Approximate values from a learned model for materials that may not exist.

| Formula | Space group | Case | Functional | Remark | Result |
|---|---|---|---|---|---|
| ZnHg2Cd2Se5 | I-4m2 | Se vacancy, in the growth that favours it most | ML-r2SCAN+rVV10 with HSE06 band edges | further charges may be stable | formation energy with Fermi level at valence band top (charge -1) 2.08 eV |
| Al1 Mg8 Zn2 | C2/m, no. 12 | - | ML-r²SCAN | - | longitudinal sound speed 5.41 km/s |